Surrogate-model predictions

estimated HSE06 run on GeO2, substitutional Br on the O sublattice diffusing with a O vacancy carrying total charge +3, rutile finished: hopping barrier for long-range diffusion = 2.56 eV
ML-estimated r2SCAN run on rutile TiO2, diffusing Zr interstitials with charge +2 finished: rate-limiting migration barrier = 1.71 eV
ML-HSE06 run on SiC, Fe_C + V_C complex with charge -2, 3C finished: migration barrier = 4.75 eV
ML-r2SCAN run on Al2O3 (C2/m), Li_Al + V_Al complex with charge -5, θ-phase finished: rate-limiting migration barrier = 2.27 eV
ML-predicted HSE06 run on GaN (P63mc), mobile interstitial Ag [+1], wurtzite finished: activation energy for migration = 0.88 eV
surrogate r2SCAN run on bixbyite Y2O3, S on interstitial sites carrying total charge +2 finished: migration energy = 1.77 eV
surrogate HSE06 run on Cu2O (Pn-3m), W interstitial with charge +2, cuprite finished: migration barrier = 1.12 eV
ML-predicted r2SCAN run on silicon, Y substituting Si and migrating via a Si vacancy, q = +1 finished: migration enthalpy = 2.32 eV
ML-predicted r2SCAN run on C (Fd-3m), Y on interstitial sites [+3], diamond-cubic finished: diffusion barrier = 2.71 eV
ML-estimated r2SCAN run on CaF2, +1 state of mobile interstitial Au, fluorite-type finished: diffusion barrier = 1.22 eV
surrogate r2SCAN run on zinc-blende BAs, Ge_int in the +2 charge state finished: migration barrier = 2 eV
surrogate r2SCAN run on La2O3, Cu(i) [0], hexagonal finished: hopping barrier for long-range diffusion = 0.54 eV
surrogate HSE06 run on Sc2O3 (Ia-3), Cl_O bound to a nearest-neighbour O vacancy in charge state +1, bixbyite finished: rate-limiting migration barrier = 2.89 eV
surrogate r2SCAN run on wurtzite BeO, vacancy-assisted S on O sites (with V_O) in the +2 charge state finished: hopping barrier for long-range diffusion = 2.62 eV
surrogate r2SCAN run on In2O3 (Ia-3), Cu migration by the vacancy mechanism, bixbyite, on In's site, paired with a vacancy of In, charge -5 finished: hopping barrier for long-range diffusion = 1.87 eV
estimated r2SCAN run on CdTe, C_Cd–V_Cd complex, q = 0, zinc-blende finished: migration barrier = 2.47 eV